## interface of KTaxNb1−xO3 (x = 0.75) with CaSnO3, (001) orientation, at the in-plane lattice constant of Ba0.5Sr0.5TiO3
an ML model of a dielectric-dependent hybrid+SOC results
remark: this method failed a lab check
CBO (second layer − the first layer): 0.87 eV

## interface of CaTixGe1−xO3 (x = 0.5) with AgTaO3, (001) orientation, at the in-plane lattice constant of BiAl0.75Sc0.25O3
an ML model of a dielectric-dependent hybrid+SOC results
remark: this method failed a lab check
CBO (second layer − the first layer): -0.89 eV

## interface of NaTaxSb1−xO3 (x = 0.25) with PbTixGe1−xO3 (x = 0.25), (001) orientation, at the in-plane lattice constant of LaAlO3
an ML model of a dielectric-dependent hybrid+SOC results
remark: this method failed a lab check
CBO (second layer − the first layer): -0.21 eV

## interface of β-AlGaO3 with β-Al0.25In0.5Ga1.25O3, (−201) orientation, at the in-plane lattice constant of β-Ga2O3
an ML model of a dielectric-dependent hybrid+SOC results
remark: this method failed a lab check
CBO (second layer − the first layer): -0.89 eV

## interface of PbSnO3 with BiScO3, (001) orientation, at the in-plane lattice constant of KTaO3
an ML model of a dielectric-dependent hybrid+SOC results
remark: this method failed a lab check
CBO (second layer − the first layer): 0.72 eV

## interface of SrxPb1−xSnO3 (x = 0.5) with BiAlO3, (001) orientation, at the in-plane lattice constant of LaSc0.25In0.75O3
an ML model of a dielectric-dependent hybrid+SOC results
remark: this method failed a lab check
CBO (second layer − the first layer): -0.50 eV

## interface of β-Al0.25In0.5Ga1.25O3 with β-AlGaO3, (001) orientation, at the in-plane lattice constant of β-Al0.75In0.5Ga0.75O3
an ML model of a dielectric-dependent hybrid+SOC results
remark: this method failed a lab check
CBO (second layer − the first layer): 0.93 eV

## interface of NaSbO3 with KTaO3, (001) orientation, at the in-plane lattice constant of BaSnO3
an ML model of a dielectric-dependent hybrid+SOC results
remark: this method failed a lab check
CBO (second layer − the first layer): 1.41 eV

## interface of SrSnxTi1−xO3 (x = 0.5) with CaZrO3, (001) orientation, at the in-plane lattice constant of KTaO3
an ML model of a dielectric-dependent hybrid+SOC results
remark: this method failed a lab check
CBO (second layer − the first layer): 0.87 eV

## interface of LaScO3 with AgNbxSb1−xO3 (x = 0.25), (001) orientation, at the in-plane lattice constant of LaAl0.75Sc0.25O3
an ML model of a dielectric-dependent hybrid+SOC results
remark: this method failed a lab check
CBO (second layer − the first layer): -3.42 eV

## interface of BaTixGe1−xO3 (x = 0.5) with KTaO3, (001) orientation, at the in-plane lattice constant of BaTi0.5Ge0.5O3
an ML model of a dielectric-dependent hybrid+SOC results
remark: this method failed a lab check
CBO (second layer − the first layer): -0.77 eV

## interface of β-AlInxGa1−xO3 (x = 0.5) with β-Al1.25In0.25Ga0.5O3, (001) orientation, at the in-plane lattice constant of β-Al1.5Ga0.5O3
an ML model of a dielectric-dependent hybrid+SOC results
remark: this method failed a lab check
CBO (second layer − the first layer): 0.66 eV

## interface of AgNbO3 with Ba0.5Pb0.5Zr0.75Ge0.25O3, (001) orientation, at the in-plane lattice constant of SrTiO3
an ML model of a dielectric-dependent hybrid+SOC results
remark: this method failed a lab check
CBO (second layer − the first layer): 1.85 eV

## interface of β-AlxIn1−xGaO3 (x = 0.75) with β-(AlxGa1−x)2O3 (x = 0.25), (001) orientation, at the in-plane lattice constant of β-AlGaO3
an ML model of a dielectric-dependent hybrid+SOC results
remark: this method failed a lab check
CBO (second layer − the first layer): 0.01 eV

## interface of YInO3 with PbHfO3, (001) orientation, at the in-plane lattice constant of PrScO3
an ML model of a dielectric-dependent hybrid+SOC results
remark: this method failed a lab check
CBO (second layer − the first layer): -0.95 eV

## K0.5Ag0.5NbO3/PbZr0.5Hf0.5O3 on PbZr0.5Hf0.5O3(001)
an ML model of a dielectric-dependent hybrid+SOC results
remark: this method failed a lab check
CBO (second layer − the first layer): 1.23 eV

## interface of SrTixGe1−xO3 (x = 0.25) with KxNa1−xNbO3 (x = 0.5), (001) orientation, at the in-plane lattice constant of BiScO3
an ML model of a dielectric-dependent hybrid+SOC results
remark: this method failed a lab check
CBO (second layer − the first layer): -0.82 eV

## interface of Y0.5Bi0.5Al0.25In0.75O3 with LaScxIn1−xO3 (x = 0.75), (001) orientation, at the in-plane lattice constant of KTa0.5Sb0.5O3
an ML model of a dielectric-dependent hybrid+SOC results
remark: this method failed a lab check
CBO (second layer − the first layer): 1.45 eV

## interface of BiAlxSc1−xO3 (x = 0.5) with SrZrxTi1−xO3 (x = 0.25), (001) orientation, at the in-plane lattice constant of SrSnO3
an ML model of a dielectric-dependent hybrid+SOC results
remark: this method failed a lab check
CBO (second layer − the first layer): -0.19 eV

## interface of PbHfO3 with LaInxLu1−xO3 (x = 0.5), (001) orientation, at the in-plane lattice constant of BiScO3
an ML model of a dielectric-dependent hybrid+SOC results
remark: this method failed a lab check
CBO (second layer − the first layer): 2.26 eV

## interface of BaZrxHf1−xO3 (x = 0.25) with SrHfO3, (001) orientation, at the in-plane lattice constant of SrTiO3
an ML model of a dielectric-dependent hybrid+SOC results
remark: this method failed a lab check
CBO (second layer − the first layer): 0.78 eV

## PbZr0.25Hf0.75O3/YLuO3 on PrScO3(001)
an ML model of a dielectric-dependent hybrid+SOC results
remark: this method failed a lab check
CBO (second layer − the first layer): 2.96 eV

## interface of KNbO3 with BiGaO3, (001) orientation, at the in-plane lattice constant of SrTiO3
an ML model of a dielectric-dependent hybrid+SOC results
remark: this method failed a lab check
CBO (second layer − the first layer): 1.13 eV

## interface of β-Al1.25In0.25Ga0.5O3 with β-(AlxGa1−x)2O3 (x = 0.25), (−201) orientation, at the in-plane lattice constant of β-Al0.75Ga1.25O3
an ML model of a dielectric-dependent hybrid+SOC results
remark: this method failed a lab check
CBO (second layer − the first layer): -0.40 eV

## Na0.5Ag0.5NbO3/LaSc0.25Y0.75O3 on PrScO3(001)
an ML model of a dielectric-dependent hybrid+SOC results
remark: this method failed a lab check
CBO (second layer − the first layer): 3.55 eV

## NaSbO3/BaTiO3 on NaSbO3(001)
an ML model of a dielectric-dependent hybrid+SOC results
remark: this method failed a lab check
CBO (second layer − the first layer): 0.68 eV

## AgNb0.5Sb0.5O3/NaSbO3 on PbSnO3(001)
an ML model of a dielectric-dependent hybrid+SOC results
remark: this method failed a lab check
CBO (second layer − the first layer): -1.40 eV

## interface of PbHfO3 with NaTaO3, (001) orientation, at the in-plane lattice constant of SrHfO3
an ML model of a dielectric-dependent hybrid+SOC results
remark: this method failed a lab check
CBO (second layer − the first layer): -0.34 eV

## interface of AgNbO3 with KNbO3, (001) orientation, at the in-plane lattice constant of Sr0.5Ca0.5Zr0.5Ti0.5O3
an ML model of a dielectric-dependent hybrid+SOC results
remark: this method failed a lab check
CBO (second layer − the first layer): 0.02 eV

## β-Al0.75In0.25GaO3/β-Al0.75In0.5Ga0.75O3 on β-Al0.75Ga1.25O3(001)
an ML model of a dielectric-dependent hybrid+SOC results
remark: this method failed a lab check
CBO (second layer − the first layer): -0.44 eV

## interface of BiScO3 with K0.5Na0.5Ta0.5Nb0.5O3, (001) orientation, at the in-plane lattice constant of KNbO3
an ML model of a dielectric-dependent hybrid+SOC results
remark: this method failed a lab check
CBO (second layer − the first layer): -0.87 eV

## interface of β-AlxIn1−xGaO3 (x = 0.75) with β-(InxGa1−x)2O3 (x = 0.25), (010) orientation, at the in-plane lattice constant of β-Al0.5Ga1.5O3
an ML model of a dielectric-dependent hybrid+SOC results
remark: this method failed a lab check
CBO (second layer − the first layer): -1.05 eV